## SmFeAl4 (Pmma)
ML-r2SCAN results
bare plasma frequency ωpl: 2.17 eV

## TaAu3 (P-6m2)
ML-r2SCAN results
bare plasma frequency ωpl: 6.09 eV